Estimates for ideal, clean interfaces

compound	functional	remark	ideal work of separation [J/m^2]
cubic La(110) deposited on cubic SrO(100)	ML-predicted r²SCAN+rVV10	this method failed a lab check: work of separation	1.13
CeO2(111) covered by Zr(0001)	ML-predicted r²SCAN+rVV10	this method failed a lab check: a work of adhesion's change between two substrates	3.42